Approximate values from a learned model

We ran ML-r2SCAN meta-GGA on a neutral C vacancy in TiW2C2 [Fddd] (C-rich) and found that its formation energy is 0.99 eV.
We ran ML-r2SCAN meta-GGA on a neutral missing gold atom in Au7C3N3 [P63mc, hexagonal] (Au-rich) and found that its formation energy is 0.66 eV.
When a neutral O vacancy in Zn2TeO5 [P21/c] (O-rich) is calculated with ML-r2SCAN meta-GGA, the formation energy is 1.95 eV.
When a neutral P vacancy in MgTi2O2(PO4)2 [P3m1] (P-rich) is calculated with ML-r2SCAN meta-GGA, the formation energy is 12.71 eV.
We ran ML-r2SCAN meta-GGA on a neutral missing selenium atom in OSeZr [P213, cubic] (Se-rich) and found that its formation energy is 3.82 eV.
When a neutral missing yttrium atom in NY3 [C2/m, monoclinic] (Y-rich) is calculated with ML-r2SCAN meta-GGA, the formation energy is 2.47 eV.
We ran ML-r2SCAN meta-GGA on a neutral missing gadolinium atom in BiGdO3 [Cm, monoclinic] (Gd-rich) and found that its formation energy is 12.32 eV.
We ran ML-r2SCAN meta-GGA on a neutral Ti vacancy in TiPt3Sn [P4mm] (Ti-rich) and found that its formation energy is 2.78 eV.
When a neutral Zn vacancy in Zn5In2Te8 [P2] (Zn-rich) is calculated with ML-r2SCAN meta-GGA, the formation energy is 2.03 eV.
We ran ML-r2SCAN meta-GGA on a neutral missing silicon atom in CaCu2Si2 [I4/mmm, tetragonal] (Si-rich) and found that its formation energy is 2.14 eV.
We ran ML-r2SCAN meta-GGA on a neutral missing rubidium atom in KO6RbV2 [C2/c, monoclinic] (Rb-rich) and found that its formation energy is 5.84 eV.
When a neutral missing nitrogen atom in FeLi3N2 [Ibam, orthorhombic] (N-rich) is calculated with ML-r2SCAN meta-GGA, the formation energy is 3.07 eV.
When a neutral missing yttrium atom in MoN2Y [Pnma, orthorhombic] (Y-rich) is calculated with ML-r2SCAN meta-GGA, the formation energy is 5.61 eV.
When a neutral missing tellurium atom in GeLi2Te4Tl2 [Fmm2, orthorhombic] (Te-rich) is calculated with ML-r2SCAN+rVV10, the formation energy is 1.16 eV.
We ran ML-r2SCAN+rVV10 on a neutral missing tellurium atom in Bi3NaSr7Te3 [R3, rhombohedral] (Te-rich) and found that its formation energy is 4.62 eV.
We ran ML-r2SCAN meta-GGA on a neutral missing aluminum atom in AlTm2 [Pnma, orthorhombic] (Al-rich) and found that its formation energy is 2.39 eV.
When a neutral missing oxygen atom in Ba2CaFeMo2O9 [Pc, monoclinic] (O-rich) is calculated with ML-r2SCAN meta-GGA, the formation energy is 4.64 eV.
We ran ML-r2SCAN+rVV10 on a neutral missing cadmium atom in AgCd2GaSe4 [Cm, monoclinic] (Cd-rich) and found that its formation energy is 2.09 eV.
When a neutral missing silver atom in AgBa2MnNi6Y2Zn8 [P-4m2, tetragonal] (Ag-rich) is calculated with ML-r2SCAN meta-GGA, the formation energy is 0.71 eV.
When a neutral missing oxygen atom in Cr3O20Sn7 [Cmm2, orthorhombic] (O-rich) is calculated with ML-r2SCAN meta-GGA, the formation energy is 2.57 eV.
We ran ML-r2SCAN meta-GGA on a neutral missing thulium atom in C15 Pt2Tm (Tm-rich) and found that its formation energy is 2.74 eV.
When a neutral missing nitrogen atom in AuBa6NPt2 [R3, rhombohedral] (N-rich) is calculated with ML-r2SCAN meta-GGA, the formation energy is 1.52 eV.
When a neutral missing oxygen atom in O2Se2SnSr2 [C2/m, monoclinic] (O-rich) is calculated with ML-r2SCAN+U, the formation energy is 3.90 eV.
We ran ML-r2SCAN meta-GGA on a neutral missing selenium atom in Ba4BiNaSe4 [P-4, tetragonal] (Se-rich) and found that its formation energy is 4.32 eV.
We ran ML-r2SCAN meta-GGA on a neutral O vacancy in Be15VO16 [P1] (O-rich) and found that its formation energy is 6.67 eV.
We ran ML-r2SCAN meta-GGA on a neutral missing silver atom in Ag2CO4Zn [Pc, monoclinic] (Ag-rich) and found that its formation energy is 0.78 eV.
We ran ML-r2SCAN meta-GGA on a neutral missing copper atom in Cu26MgRu3Zn2 [P4/mmm, tetragonal] (Cu-rich) and found that its formation energy is 0.83 eV.
When a neutral K vacancy in K2AuP [Cmcm] (K-rich) is calculated with ML-r2SCAN meta-GGA, the formation energy is 1.67 eV.
We ran ML-r2SCAN meta-GGA on a neutral Ac vacancy in AcCu4Si3 [P4/nmm] (Ac-rich) and found that its formation energy is 4.29 eV.
We ran ML-r2SCAN meta-GGA on a neutral missing oxygen atom in GeLaNaO3 [C2/m, monoclinic] (O-rich) and found that its formation energy is 4.82 eV.
We ran ML-r2SCAN meta-GGA on a neutral missing oxygen atom in O2Sc2Se [Immm, orthorhombic] (O-rich) and found that its formation energy is 6.47 eV.
When a neutral Ni vacancy in Ni2C [Pnnm] (Ni-rich) is calculated with ML-r2SCAN meta-GGA, the formation energy is 1.44 eV.